Machine-learning estimates, not calculations

## Ti<sub>5</sub>Si<sub>4</sub> (001) on a BeS (100) substrate
ML-predicted r2SCAN+rVV10 results
remark: this method failed a lab check: work of separation
work of separation per unit area: 2.23 J/m2

## Fe (110) on a ZrAl<sub>3</sub> (001) substrate
ML-predicted r2SCAN+rVV10 results
work of separation per unit area: 3.85 J/m2